Within ML-r2SCAN+rVV10 and r2SCAN, Al2TeSe2 in Cmcm is found to have a polaron-renormalized electron effective mass of 0.47 m_e.